Approximate values from a learned model for possibly hypothetical materials:

Calculations on a Li atom occupying a Zn lattice site (Li_Zn) in orthorhombic Zn₂TaN₃ (Cmc2₁) with ML-r²SCAN with HSE06 band edges (remark: further charges may be stable) yield a (0/-) level relative to the valence band maximum of 0.31 eV.